Approximate values: calculated results with some random noise added.

Within the approximate DFT-HSE06 approximation, the transition level ε(−1/+1) measured down from the CBM for a Ca vacancy next to O replacing F in fluorite CaF2 (remark: O_F–v_Ca(+1) can rearrange into a lower defect; the host may rearrange around O_F–v_Ca(+1); the host may rearrange around O_F–v_Ca(-1); O_F–v_Ca can rearrange into a lower defect) takes the value 6.93 eV.
We consider Pd (111) in contact with rutile-structured TiO2 (100) (remark: this method failed a lab check: a work of adhesion's change between two substrates), for which the approximate r2SCAN+rVV10 work of separation is about 0.8 J m⁻².
For reference, the approximate DFT-r2SCAN 2D migration barrier in the (0 0 1) plane for diffusion of interstitial Hf in wurtzite AlN (+2 charge state) is about 2.9 eV.
Note on Te_As at the In0.25Ga0.75As/GaAs(001) interface (0.78×10¹⁴/cm²): energy of segregation to the interface from within In0.25Ga0.75As with approximate DFT-r2SCAN is about 0.08 eV.
As for Zr replacing Al next to Cl replacing O in alpha-Al2O3 (No. 167), the E_b (neutral pair from neutral constituents, energy released on pairing) with approximate DFT-HSE06 comes out at about 2.11 eV.
